Estimates for ideal, clean interfaces

crystal & functional & remark & result \\
\hline
Sr2ZnN2 (110) [I4/mmm]/CsICl2 (01-12) [R-3m] junction & ML-estimated r2SCAN+rVV10 & - & work of separation per unit area 0.37 J/m^2 \\
SmRh (111) [Pm-3m]/Cu6Sn5 (110) [C2/c] junction & ML-estimated r2SCAN+rVV10 & - & work of separation per unit area 2.87 J/m^2 \\
LuMg (100) [Pm-3m]/YGa2 (0001) [P6/mmm] junction & ML-estimated r2SCAN+rVV10 & - & work of separation per unit area 3.03 J/m^2 \\
interface between Cr (110) and spinel-structured MgAl2O4 (001) & ML-estimated r2SCAN+rVV10 & this method failed a lab check: a work of adhesion's change between two substrates & interface separation energy 1.31 J/m^2 \\
Pm-3m PdCu3(111) on P-421m BaTe3(100) & ML-estimated r2SCAN+rVV10 & this method failed a lab check: work of separation & work of separation per unit area 1.62 J/m^2 \\
Fm-3m Cu(110) on I4/mmm TiAl3(001) & ML-estimated r2SCAN+rVV10 & - & work of separation per unit area 3.28 J/m^2 \\
HoHg (110) [Pm-3m]/Ca4As2O (103) [I4/mmm] junction & ML-estimated r2SCAN+rVV10 & this method failed a lab check: work of separation & work of separation per unit area 1.59 J/m^2 \\
NbN (10-10) [P-6m2]/As2S3 (010) [P21/c] junction & ML-estimated r2SCAN+rVV10 & this method failed a lab check: work of separation & work of separation per unit area 0.3 J/m^2 \\
TiO (201) [C2/m]/AgAuF4 (110) [I4/mcm] junction & ML-estimated r2SCAN+rVV10 & this method failed a lab check: work of separation & work of separation per unit area 4.33 J/m^2 \\
Er (0001) [P63/mmc]/Al2TiO5 (010) [Cmcm] junction & ML-estimated r2SCAN+rVV10 & this method failed a lab check: work of separation & work of separation per unit area 2.33 J/m^2 \\
Fm-3m ThGe(100) on P-62m TaN(11-20) & ML-estimated r2SCAN+rVV10 & - & work of separation per unit area 2.03 J/m^2 \\
Hf3Te2 (001) [I4/mmm]/ZrIr3 (100) [Pm-3m] junction & ML-estimated r2SCAN+rVV10 & - & work of separation per unit area 1.75 J/m^2 \\
Y3Ge4 (001) [Cmcm]/GeAsSe (001) [Pnna] junction & ML-estimated r2SCAN+rVV10 & this method failed a lab check: work of separation & work of separation per unit area 0.84 J/m^2 \\
Pnma Nb2C(100) on I-42d AgInTe2(110) & ML-estimated r2SCAN+rVV10 & this method failed a lab check: work of separation & work of separation per unit area 2.09 J/m^2 \\
interface between RuAl (110) and ilmenite-structured MgTiO3 (0001) & ML-estimated r2SCAN+rVV10 & this method failed a lab check: a work of adhesion's change between two substrates & interface separation energy 0.94 J/m^2 \\
interface between Pt3Sn (111) and Ti-terminated 211 MAX-structured Ti2AlN (0001) & ML-estimated r2SCAN+rVV10 & this method has passed no lab check, and failed one on pairs that react & interface separation energy 5.1 J/m^2 \\
I4/mmm WSi2(101) on F-43m BN(110) & ML-estimated r2SCAN+rVV10 & this method failed a lab check: work of separation & work of separation per unit area 1.63 J/m^2 \\
TaN (11-20) [P-62m]/Ru (10-11) [P63/mmc] junction & ML-estimated r2SCAN+rVV10 & - & work of separation per unit area 3.46 J/m^2 \\
SrNiF6 (11-20) [R-3m]/ScPdSb (100) [F-43m] junction & ML-estimated r2SCAN+rVV10 & - & work of separation per unit area 2.53 J/m^2 \\
PdCoO2 (01-12) [R-3m]/HfGe2 (021) [Cmcm] junction & ML-estimated r2SCAN+rVV10 & - & work of separation per unit area 1.75 J/m^2 \\
CoSi2 (110) [Fm-3m]/NdTe (100) [Fm-3m] junction & ML-estimated r2SCAN+rVV10 & - & work of separation per unit area 1.79 J/m^2 \\
Ta2C (10-10) [P-3m1]/TaP (101) [I41md] junction & ML-estimated r2SCAN+rVV10 & - & work of separation per unit area 4.79 J/m^2 \\
Bi2Te2Se (0001) [R-3m]/ZnS (111)A [F-43m] junction & ML-estimated r2SCAN+rVV10 & - & work of separation per unit area 0.26 J/m^2 \\
Pt2Ge (10-10) [P-62m]/CdGeAs2 (110) [I-42d] junction & ML-estimated r2SCAN+rVV10 & this method failed a lab check: work of separation & work of separation per unit area 1.92 J/m^2 \\
Ti2InN (10-10) [P63/mmc]/BaMg2Bi2 (10-11) [P-3m1] junction & ML-estimated r2SCAN+rVV10 & this method failed a lab check: work of separation & work of separation per unit area 0.9 J/m^2 \\
interface between Mg (0001) and Si-terminated W5Si3-structured Mo5Si3 (110) & ML-estimated r2SCAN+rVV10 & this method has passed no lab check, and failed one on pairs that react & interface separation energy 1.75 J/m^2 \\
P63/mcm Y5Ge3(10-10) on P63/mmc LaSeF(10-10) & ML-estimated r2SCAN+rVV10 & this method failed a lab check: work of separation & work of separation per unit area 1.41 J/m^2 \\
Sn (110) [I41/amd]/CuGaTe2 (110) [I-42d] junction & ML-estimated r2SCAN+rVV10 & this method failed a lab check: work of separation & work of separation per unit area 0.73 J/m^2 \\
Nb2C (100) [Pnma]/LiTa3O8 (110) [C2/c] junction & ML-estimated r2SCAN+rVV10 & this method failed a lab check: work of separation & work of separation per unit area 1.71 J/m^2 \\
interface between AgMg (110) and C40-structured VSi2 (0001) & ML-estimated r2SCAN+rVV10 & this method has passed no lab check, and failed one on pairs that react & interface separation energy 2.14 J/m^2 \\
TiW (100) [Fd-3m] [bcc (100)]/Si (111) [Fd-3m] junction & ML-estimated r2SCAN+rVV10 & this method failed a lab check: work of separation & work of separation per unit area 4.34 J/m^2 \\
GaN (100) [F-43m]/BaTiO3 (100) [P4mm] junction & ML-estimated r2SCAN+rVV10 & - & work of separation per unit area 2.06 J/m^2 \\